Estimates for ideal, clean interfaces

Compound	Method	Remark	Work of separation W_sep [J m⁻²]
film of CsCl-type PrCd(110) on cubic TiW(111) [bcc (111)]	ML-estimated r2SCAN+rVV10	-	3.02
film of orthorhombic Ni3B(010) on L12 Ni3Si(111)	ML-estimated r2SCAN+rVV10	-	4.88
film of hexagonal Zr5Ge3(10-10) on cubic FeS2(100)	ML-estimated r2SCAN+rVV10	this method failed a lab check: work of separation	2.98
film of orthorhombic Cr3C2(100) on orthorhombic LaYO3(100)	ML-estimated r2SCAN+rVV10	this method failed a lab check: work of separation	2.14